GeAs (R-3), Ga on Ge's site
functional: ML-r2SCAN, against HSE06's band edges
defect's deepest level, from the nearer band edge: 0.182 eV

Ba3BO3As (P63/mmc, no. 194), 300 K
functional: ML-r2SCAN meta-GGA
frequency below which heat is carried (50%): 39.2 cm-1

SrMg5Sb4 (strontium magnesium antimonide) (P-3m1, no. 164)
functional: ML-r2SCAN+rVV10
longitudinal sound speed: 4.27 km/s

PdAuSn intermetallic (Cmcm, no. 63)
functional: ML-r2SCAN meta-GGA
Poisson ratio: 0.400

Sc6WO12 (scandium tungsten oxide) (R-3, no. 148)
functional: ML-r2SCANh
predicted least direct gap: 4.57 eV

Lu6Pd16In7 intermetallic (I-4, no. 82)
functional: ML-r2SCAN meta-GGA
rms Fermi velocity: 3.98 ×10⁵ m/s

antimony oxysulfide (Sb2OS2) (R-3m, no. 166), (0001) face, from the bulk band edges
functional: ML-r2SCAN+rVV10
electron affinity: 4.69 eV

Tl4Ta2S11 (P-1)
functional: ML-r2SCAN+rVV10
predicted least direct gap slope with log volume: 1.60 eV

La2Mg4NiCu intermetallic (Amm2, no. 38)
functional: ML-r2SCAN meta-GGA
lowest plasma frequency: 2.22 eV

AgC2N2H4F (P-1, no. 2)
functional: ML-r2SCAN + SOC
valence spin splitting: 0.00 meV

Sr3NdNi2O8 (strontium neodymium nickel oxide) (Amm2, no. 38)
functional: ML-r2SCAN+U
remark: 4f moments left out
spin polarisation at Fermi level: 100 %

CrPdPt6 intermetallic (P4/mmm, no. 123)
functional: ML-r2SCAN meta-GGA
bulk over shear modulus: 3.05